Surrogate-model predictions for materials that may not exist (not simulated directly):

* LaO6Sc3 (P2_12_12_1), (001) slab: ML-r²SCAN ionization potential (IP) 5.75 eV
* Ca2SeS (Pnma), (100) surface: ML-r²SCAN ionization potential (IP) 5.16 eV